Note: every value here is a machine-learned estimate of the named method's result; none was calculated or measured. Some random noise has been added.

For the neutral-pair binding energy for the B monovacancy immediately neighbouring interstitial Co in BN (P63/mmc), the ML-estimated HSE06 value is about 8.59 eV.
What does ML-estimated HSE06 give for the association energy (energy released on pairing, with all species neutral) of a pair of adjacent defects in BN (F-43m) comprising an interstitial S atom and W substituting for B? 2.4 eV.
Applied to zinc-blende BAs containing Be at a site normally held by B and the As monovacancy as nearest neighbours (remark: all defects neutral), ML-estimated HSE06 gives the pairwise binding energy as 1.6 eV.
Property: binding energy; system: substitutional Br on the O site next to the Zn vacancy in crystalline InGaZnO4, with Ga and Zn ordered in rows (remark: all defects neutral); ML-estimated HSE06 value: 4.6 eV.
When the 1NN complex of substitutional Sb on the O site with substitutional Sn on the Mg site in MgO is treated with ML-estimated HSE06, the defect-pair binding energy (all species neutral, positive for attraction) is about 5.5 eV.
Evaluating the neutral-pair binding energy for monolayer MoS2 with one Pt atom adsorbed on the sheet sitting right next to substitutional As on the Mo site with ML-estimated HSE06 gives about 2.9 eV.
What does ML-estimated HSE06 give for the neutral binding energy (referenced to the two isolated neutral defects, positive if pairing is favoured) of the 1NN complex of substitutional Sb on the O site with N at an interstitial site in rutile TiO2? 3.0 eV.
Q: What is the ML-estimated HSE06 neutral-state binding energy for O occupying one Se site directly beside a single Sc atom replacing Zn in zinc-blende ZnSe? A: about 1.8 eV.
For a single Cr interstitial immediately neighbouring F occupying one As site in zinc-blende BAs, the ML-estimated HSE06 pair dissociation energy (energy needed to split the neutral pair into isolated neutral defects) is 2.6 eV.
The binding energy for a single vanadium atom replacing Al in the first coordination shell of an extra Fe atom between lattice sites in rhombohedral LaAlO3 (remark: all defects neutral), according to ML-estimated HSE06, is 1.4 eV.
Based on ML-estimated HSE06, the association energy (energy released on pairing, with all species neutral) for the Cl-on-Se substitution in the first coordination shell of the B adatom in monolayer WSe2 is estimated at 2.9 eV.
In this work, the pairwise binding energy for a pair of adjacent defects in α-Al2O3 comprising Ti occupying one Al site and Mo at an interstitial site (remark: all defects neutral) at the ML-estimated HSE06 level is 2.6 eV.
According to ML-estimated HSE06, the pair binding energy (energy of the isolated neutral defects minus that of the neutral pair) for Cl on the O sublattice in the first coordination shell of the H interstitial in In2O3 equals about 0.0 eV.
